These calculated values have been blurred a little, so none is exact

baddeleyite (ZrO2), Sr on the Zr sublattice next to F on the O sublattice; approximate HSE06 (remark: the host may rearrange around F_O–Sr_Zr(+1); the host may rearrange around Sr_Zr(0)); binding energy (positive if they attract) (F_O(+1) + Sr_Zr(0) → F_O–Sr_Zr(+1)): 0.57 eV
polar orthorhombic HfO2, diffusing Cu interstitials [+2], unpaired electrons: 1; approximate HSE06; migration barrier (along [0 0 1]): 2.26 eV
InGaZnO4 (space group P2/m), Sn atom occupying a Ga site next to a vacancy on the In site, an ordered alloy; approximate HSE06 (remark: Sn_Ga–v_In(-1) can rearrange into a lower defect; Sn_Ga–v_In(-2) can rearrange into a lower defect; Sn_Ga–v_In can rearrange into a lower defect); location of ε(-1/-2) above the valence band edge: 1.54 eV
litharge-type SnO, Ru interstitial in charge state +1, unpaired electrons: 1; approximate r2SCAN (remark: The search reached its limit of time before it had tried every likely hop, so a lower path is likelier than usual); rate-limiting migration barrier (within the (0 0 1) plane): 0.8 eV
diamond, single B atom replacing C adjacent to O occupying one C site; approximate HSE06; transition level above valence band (0/-1): 3.76 eV
β-Si3N4, P on Si's site next to Si on N's site; approximate HSE06 (remark: P_Si–Si_N(+2) can rearrange into a lower defect; the host may rearrange around P_Si–Si_N(+2); P_Si–Si_N can rearrange into a lower defect); pair binding energy at total charge +2: 0.67 eV
zinc-blende AlAs, S on interstitial sites with charge -2; approximate r2SCAN; long-range migration barrier (in all three dimensions): 1.68 eV
hexagonal BN, Si on the B site next to a missing N atom; approximate HSE06 (remark: Si_B–v_N(0) has rearranged away from the named sites); energy of the +1/0 transition above the valence band top: 1.93 eV
sinoite (Si2N2O), nearest-neighbor pair of the silicon vacancy and substitutional fluorine on the oxygen sublattice; approximate HSE06; ε(-1/-2) above the valence band maximum: 2.55 eV
diamond cubic Si (space group Fd-3m), V_Si defect paired with the P_Si substitutional defect at nearest-neighbour distance; approximate HSE06; binding energy (positive if they attract) (Fermi level at the valence band's top): 0.21 eV
wurtzite GaN (space group P63mc), complex of In in place of one Ga atom and interstitial H; approximate HSE06; binding energy of the complex formed via In_Ga(0) + H_i(-1) → In_Ga–H_i(-1): 0.38 eV
α-quartz SiO2, complex of the Hf-on-Si substitution and a single Mg atom replacing Si at nearest-neighbour separation; approximate HSE06 (remark: the host may rearrange around Hf_Si–Mg_Si(0); the host may rearrange around Mg_Si(+1); a lower state of Mg_Si(+1) may be missing); complex binding energy with E_F at the valence band's top: 0.9 eV
4H-SiC, substitutional B on the C sublattice next to a C vacancy; approximate HSE06 (remark: at or just beyond a band edge in HSE06); transition level above valence band (-1/-2): 3.16 eV
ZB GaAs, Si_As substitutional defect as a nearest neighbour of a single Ga vacancy; approximate HSE06 (remark: Si_As–v_Ga(0) can rearrange into a lower defect; Si_As–v_Ga can rearrange into a lower defect; v_Ga can rearrange into a lower defect); binding energy with pair and constituents neutral: 0.85 eV
Cu2O, interstitial N atom in charge state -1, cuprite; approximate r2SCAN (remark: At the lowest form the closed shell isn't the lowest electronic state; In HSE06 the form with 2 unpaired electrons is 0.26 eV lower, and its own barrier is 1.32 eV); rate-limiting migration barrier (in all three dimensions): 0.95 eV
HfZrO4 (space group Pc), C at an O site, an ordered alloy; approximate HSE06; energy of the +3/+2 transition above the valence band top: 2.78 eV